None of the values below was calculated or measured; each is a machine-learned estimate of what the named method would yield. Some random noise has been added.

If ML-estimated r2SCAN+rVV10 is used for NiAl(110) on WB(112) with a sheet density of 2.6e14 Zr atoms per cm² between them (remark: this method has passed no lab check, and failed one on pairs that react), the resulting separation energy per unit area (after relaxation, impurity kept on the side that minimizes the energy) is 2.24 J/m^2.
This section concerns the TiN(001)-on-Ru-terminated RuSi(111) interface carrying 1/2 ML of P (remark: not checked against measurements), whose work of separation after relaxation in ML-estimated DFT-r2SCAN is 0.6 J/m^2.
The ML-estimated r2SCAN+rVV10 value of the relaxed work of adhesion for WB(112) covered first with 4.3 atoms of C per square nanometre and then with NiAl(110) (remark: this method has passed no lab check, and failed one on pairs that react) is 2.9 J/m^2.
For an overlayer of NiAl(110) on LaAlO₃(101̄0) with Cl at a dose of 1.1e15 cm^-2 at the buried interface (remark: not checked against measurements), the ML-estimated DFT-r2SCAN film-substrate work of separation (including relaxation, with the impurity remaining on the surface where it is more stable) is 0.2 J/m^2.
We consider the Ag(001)/W₂C(111) junction incorporating 4.1 atoms of O per square nanometre (remark: not checked against measurements), for which the ML-estimated DFT-r2SCAN relaxed separation work (lower of the values for leaving the impurity on the film or on the substrate) is about 0.8 J/m^2.
The ML-estimated DFT-r2SCAN result for the interfacial work of separation (both surfaces relaxed, impurity retained by the one that binds it more strongly) of Co(0001) on ThO₂(111) with 2.1e14 atoms/cm² of F where the two meet (remark: not checked against measurements) is about 1.1 J/m^2.
Q: What is the ML-estimated r2SCAN+rVV10 film-substrate work of separation (including relaxation, with the impurity remaining on the surface where it is more stable) for the interface between Ag(111) and SrO-terminated SrTiO₃(001) containing Zr at 0.92 monolayer coverage (remark: this method failed a lab check: a work of adhesion's change between two substrates)? A: about 2.3 J/m^2.
Note on Au(111) bonded to B-terminated W₂B(001) with Al at a coverage of 1/2 ML in between (remark: not checked against measurements): relaxed separation work (lower of the values for leaving the impurity on the film or on the substrate) with ML-estimated DFT-r2SCAN is 2.3 J/m^2.
Modelling an overlayer of Pd(111) on rutile-structured TiO₂(101) with 0.87 ML of P at the buried interface (remark: not checked against measurements) with ML-estimated DFT-r2SCAN, one finds that the work of separation is about 0.4 J/m^2.
ML-estimated DFT-r2SCAN | the Ag(111)/Ta₂O₅(100) stack with S at an areal density of 12.2 nm^-2 between the layers (remark: not checked against measurements) | work of adhesion (energy per area to part the interface into relaxed surfaces, leaving the impurity where the energy is lower) | about 0.32 J/m^2
Q: What is the ML-estimated DFT-r2SCAN relaxed separation work for an interface holding 0.80 ML of H between Os(0001) and rutile-structured TiO₂(100) (remark: not checked against measurements)? A: about 0.5 J/m^2.
For the work of separation (relaxed, with the impurity staying on whichever surface gives the lower energy) of the Nb(110)/HfN(110) interface after the addition of an amount of C equivalent to 0.77 ML (remark: not checked against measurements), ML-estimated DFT-r2SCAN yields 3.1 J/m^2.
Evaluating the relaxed work of separation (impurity left on the energetically preferred surface) for an interface holding O at an areal density of 8.3 nm^-2 between Ir(111) and Pd₂Si(0001) (remark: not checked against measurements) with ML-estimated DFT-r2SCAN gives 1.33 J/m^2.
